Surrogate-model predictions for real and hypothetical materials:

Ac2PbSe (space group R-3m) by ML-r2SCAN+rVV10 -> E_form (SOC) -1.53 eV/atom
La2CuRh3Sn4 (space group C2/m) by ML-r2SCAN -> E_form (SOC) -0.70 eV/atom
KAuPuSe3 (space group Cmcm) by ML-r2SCAN+rVV10 -> E_form (SOC) -1.25 eV/atom
Bi3W2P4 (space group P-3m1) by ML-r2SCAN -> E_form (SOC) -0.12 eV/atom